# ML estimates for known or invented materials

ML-DFT (r2SCAN) predicts that the (100) face of triclinic YBiSc2(BO3)4 (space group P1) has a surface energy per unit area of 0.83 J m-2.

ML-DFT (r2SCAN) predicts that the orthorhombic PtIrHf(010) surface (space group Cmcm, no. 63) has a surface energy per unit area of 1.99 J m-2.

ML-r2SCAN+rVV10 predicts that the (10-12) surface of SrRhSb (space group P63/mmc) has a surface energy per unit area of 0.91 J m-2.

ML-DFT (r2SCAN) gives the (11-20) surface of Ba10Sr5LaCu2 (space group R3c) a surface energy per unit area of 0.36 J m-2.

ML-r2SCAN+rVV10 predicts that the cubic AsN$_3$(100) surface (space group Ia$\bar{3}$d, no. 230) has a surface energy per unit area of 0.17 J m-2.

ML-DFT (r2SCAN) predicts that the cubic ZnCuNiHf(110) surface (space group F$\bar{4}$3m, no. 216) has a surface energy per unit area of 1.81 J m-2.

ML-DFT (r2SCAN) predicts that the tetragonal NdLi$_3$OTeSe(001) surface (space group P4/nmm, no. 129) has a surface energy per unit area of 0.35 J m-2.

ML-DFT (r2SCAN) predicts that the tetragonal W$_{10}$ReTa$_7$Hf$_2$(103) surface (space group P4$_2$/m, no. 84) has a surface energy per unit area of 3.28 J m-2.